Surrogate-model predictions

{"formula": "monoclinic HfO2", "case": "single Ba atom replacing Hf paired with La on the Hf sublattice at nearest-neighbour distance", "xc": "ML-HSE06", "remark": "shallow levels aren't counted", "-1/-3 thermodynamic level below the CBM [eV]": 3.83}
{"formula": "theta-Al2O3", "sg": "C2/m", "case": "nearest-neighbor pair of interstitial Al and the O vacancy", "xc": "ML-estimated HSE06", "remark": "shallow levels aren't counted", "transition level above valence band (+3/+2) [eV]": 3.82}
{"formula": "monoclinic ZrO2", "case": "P_O-Sc_Zr complex", "xc": "ML-predicted HSE06", "binding energy (attraction positive) for P_O(+2) + Sc_Zr(-1) → P_O–Sc_Zr(+1) [eV]": 0.86}
{"formula": "3C-SiC", "case": "nearest-neighbour configuration of Ge substituting for Si and one B atom in place of a host C atom", "xc": "ML-predicted HSE06", "binding energy (positive if they attract) (Fermi level at the valence band's top) [eV]": 0.19}